Task: estimate the ML-r2SCAN+U+rVV10 result for PbMnIn₂Cl₆ in R3.
Answer: largest sphere-integrated spin magnetisation 4.47 μB

Task: estimate the ML-r²SCAN result for BaMnInSi₂ in I4̄m2.
Answer: largest sphere-integrated spin magnetisation 3.80 μB